a-Te0.91P0.09 by ML-r²SCAN+rVV10 (remark: a learned potential made the glass) -> mass density (ρ) 5.56 g/cc
amorphous Mg70P23Ni7 oxide by ML-r²SCAN+rVV10 (remark: a learned potential made the glass) -> mass density (ρ) 3.09 g/cc
amorphous P81Sc19 oxide by ML-r²SCAN+rVV10 (remark: a learned potential made the glass) -> mass density (ρ) 2.67 g/cc
a-Al0.51Hf0.28Si0.13K0.08O1.63 by ML-r²SCAN+rVV10 (remark: a learned potential made the glass) -> mass density (ρ) 4.98 g/cc